Formula	Method	Remark	Estimated Tauc gap [eV]
Sb32Ge19Ta49 glass	ML-r²SCAN with HSE06's shift	a learned potential made the glass; this method failed a lab check	2.00